Machine-learning estimates, not calculations

formula & method & interface separation energy [J/m²] \\
\hline
Pm-3m NdHg(111) on Immm Nb3B4(001) & estimated r2SCAN+rVV10 & 2.81 \\